# Values estimated by a neural network

Formula, Space group, Method, Remark, Result
Zr2InSe3, P-4m2, ML-r2SCAN, -, width of hyperbolic range 0.158 eV
ZrCoPtSi2, "I-4m2, tetragonal", ML-r2SCAN, -, Debye temperature 436 K
Li13U2NbO15, "P31c, trigonal", ML-r²SCAN shifted to the HSE06 gap, -, refractive index at 589 nm (along c) 1.86
I41/amd YSi2(001) on P-3m1 CaMg2Sb2(10-11), -, ML-r²SCAN+rVV10, -, shortest distance across 2.62 Å
Li9Ge2S2, "I-4m2, tetragonal", ML-r2SCAN, -, interband ε2 (2 eV) 3.52
PrSbTe3, "Pna2_1, orthorhombic", ML-HSE06, 4f levels left out, estimated least direct gap 0.92 eV
Sr2LiNpBr6, R3, ML-r²SCAN+rVV10, -, distance to the next conduction band of its spin 0.02 eV
Ta5Mg, "Cmmm, orthorhombic", ML-r2SCAN, -, volume 18.4 Å³ per atom
ordered Sr0.5Ba0.5F2, "Cmc2_1, orthorhombic", ML-r2SCAN, -, electron polaron mass 1.95 m_e
RhNiAu11, "C2/m, monoclinic", ML-r2SCAN, -, interband ε2 (0.75 eV) 57
Ir(001) on a zircon-structured ScPO4(100) substrate, -, ML-r²SCAN+rVV10, -, spacing 1.98 Å
EuMgF4, "Cmcm, orthorhombic", ML-r2SCAN, -, distance to the next valence band of its spin 0.000 eV